Estimates, from a fitted model

Columns: ML-estimated formation enthalpy [eV/atom]; ML-estimated fusion temperature [kelvins]; ML-estimated thermal conductivity [W/(m K)]
Sc5Ni3: -0.43, 1263, 3.99
TiInCo2: -0.35, 1634, 27.7
SnAs2O9: -1.16, 839, 4.62
Pb2SeF2: -1.61, 984, 0.82
Ca11Bi10: -0.89, 1349, 18.4
Cs3N: -0.11, 571, 0.77
Zr6Si23: -0.44, 1594, 26.2
SnSi2: 0.04, 1093, 35.3
Be2Si: -0.08, 1617, 41.9
LiSmAsF9: -3.14, 721, 1.39
Rb5Fe3F14: -2.84, 956, 2.17
ScGaO3: -3.11, 2205, 11.5
Ni2FeIn: -0.15, 1346, 39.7
FeH8NO8: -0.93, 460, 1.73
Co2O3 [Ia-3]: -1.28, 1805, 16.6
Re2Pt2S11: -0.39, 1103, 7.7
ZnH4(IO)2: -0.94, 519, 1.24
Li6Be2Pd3F22: -2.47, 739, 2.08
Pt2Pb: -0.19, 1348, 14.0
Pr2K2Zn2NCl9: -2.07, 857, 0.64
SrNaPO4: -3.00, 1581, 2.03
RbCaCl3: -2.62, 1032, 1.56
Sm0.92Pr0.08CoO2.982: -2.61, 2038, 3.64
Mn2FeNi: -0.10, 1466, 31.1